Machine-learning estimates, not calculations

| Formula | Symmetry | System | Method | Remark | Result |
|---|---|---|---|---|---|
| monoclinic HfO2 | P21/c | single K interstitial and N substituting for O on neighbouring sites | ML-HSE06 | shallow levels aren't counted | CBM-referenced depth of ε(+5/+3) 4.5 eV |
| sapphire (Al2O3) | - | substitutional Ga on the O site paired with the Ti-on-Al substitution at nearest-neighbour distance | ML-predicted HSE06 | shallow levels aren't counted | +6/+4 thermodynamic level below the CBM 6.94 eV |
| C | Fd-3m | Cl_C-N_i complex | ML-estimated HSE06 | shallow levels aren't counted | +2/+1 thermodynamic level below the CBM 3.68 eV |
| α-quartz SiO2 | - | Ag_Si-Ge_Si pair | estimated HSE06 | shallow levels aren't counted | -1/-2 level below the conduction band minimum 4.49 eV |
| HfSiO4 | I41/amd | La on Hf's site next to Sn on Hf's site | ML-estimated HSE06 | shallow levels aren't counted | CBM-referenced depth of ε(+1/0) 6.97 eV |